# Properties predicted by machine learning for known or invented materials (not first-principles results)

With ML-r2SCAN+rVV10, we obtain for a-In$_{64}$Se$_{18}$Te$_{12}$Si$_6$ (remark: a learned potential made the glass) a Young's modulus E of 37.1 GPa.
Calculations on amorphous As88Y12 oxide with ML-r2SCAN+rVV10 (remark: a learned potential made the glass) yield a Young's modulus E of 49.4 GPa.
With ML-r2SCAN+rVV10, we obtain for amorphous CaO-doped BaO (22 mol% CaO) (remark: a learned potential made the glass) a Young's modulus E of 39.4 GPa.
Calculations on a-ZnO-ZrO$_2$-In$_2$O$_3$-Ga$_2$O$_3$ (molar ratio 53.8:29.2:12.3:4.7) with ML-r2SCAN+rVV10 (remark: a learned potential made the glass) yield a Young's modulus E of 107 GPa.
Calculations on a-ZnO-SiO$_2$-Y$_2$O$_3$ (molar ratio 48:40.2:11.7) with ML-r2SCAN+rVV10 (remark: a learned potential made the glass) yield a Young's modulus E of 88 GPa.
Calculations on a-ZnO-In$_2$O$_3$-TeO$_2$ (molar ratio 80:8.1:11.9) with ML-r2SCAN+rVV10 (remark: a learned potential made the glass) yield a Young's modulus E of 87 GPa.
With ML-r2SCAN+rVV10, we obtain for a-In$_2$O$_3$-SnO$_2$-ZrO$_2$ (molar ratio 41.8:49.6:8.5) (remark: a learned potential made the glass) a Young's modulus E of 116 GPa.
Calculations on a-Te$_{47}$Ge$_{29}$As$_{12}$Se$_{12}$ with ML-r2SCAN+rVV10 (remark: a learned potential made the glass) yield a Young's modulus E of 21.5 GPa.
Calculations on a-HfO$_2$-B$_2$O$_3$ (molar ratio 71:29) with ML-r2SCAN+rVV10 (remark: a learned potential made the glass) yield a Young's modulus E of 107 GPa.
Calculations on a-ZrO$_2$-HfO$_2$-TiO$_2$ (molar ratio 53:41:6) with ML-r2SCAN+rVV10 (remark: a learned potential made the glass) yield a Young's modulus E of 142 GPa.
Calculations on a-In$_2$O$_3$-Ga$_2$O$_3$-SnO$_2$ (22.5 mol% Ga$_2$O$_3$ and 19.8 mol% SnO$_2$, balance In$_2$O$_3$) with ML-r2SCAN+rVV10 (remark: a learned potential made the glass) yield a Young's modulus E of 113 GPa.
Calculations on a-Si$_{0.77}$N$_{0.15}$H$_{0.08}$ (2.383 g/cc) with ML-r2SCAN+rVV10 (remark: a learned potential made the glass) yield a Young's modulus E of 120 GPa.
Calculations on a-B$_{0.59}$Si$_{0.34}$La$_{0.07}$O$_{0.72}$N$_{0.64}$ with ML-r2SCAN+rVV10 (remark: a learned potential made the glass) yield a Young's modulus E of 89 GPa.
With ML-r2SCAN+rVV10, we obtain for amorphous Hf66Si20Al14 oxynitride with 10% N (remark: a learned potential made the glass) a Young's modulus E of 138 GPa.
With ML-r2SCAN+rVV10, we obtain for a-SiO$_2$-P$_2$O$_5$-Sc$_2$O$_3$ (molar ratio 70.1:15.6:14.3) (remark: a learned potential made the glass) a Young's modulus E of 63 GPa.
With ML-r2SCAN+rVV10, we obtain for amorphous La42Sn31Ga27 oxide (remark: a learned potential made the glass) a Young's modulus E of 96 GPa.